Crystal  Space group  System  Functional  Remark  Result
Cr(110)/C49-type HfSi$_{2}$(101) interface  -  -  ML-r2SCAN+rVV10  this method failed a lab check  interfacial work of separation 3.8 J/m^2
P6$_{3}$/mmc Ti(0001)/P2$_{1}$/c ZnAs$_{2}$(100)  -  -  ML-r2SCAN+rVV10 with HSE06 band edges  this method failed a lab check  n-type Schottky barrier height 0.5 eV
Sc4GeO  C2/c  (100) surface  ML-DFT-r2SCAN  -  E$_{surf}$ 1.3 J/m^2
Na$_{2}$Nb$_{2}$Se$_{3}$S  P3m1  Va$_\text{S}$ center  ML-r2SCAN+rVV10 with HSE06 band edges  further charges may be stable  (0/-) defect level above the top of the valence band 0.9 eV